Surrogate-model predictions

When P_i(-1) in TiO2 (rutile) is calculated with ML-predicted r2SCAN, the migration barrier is 1.18 eV.
We ran ML-HSE06 on Mg at a site normally held by Al in the first coordination shell of substitutional Sr on the Al site in wurtzite AlN and found that its binding energy (positive if they attract) (Mg_Al(-1) + Sr_Al(0) → Mg_Al–Sr_Al(-1)) is 0.32 eV.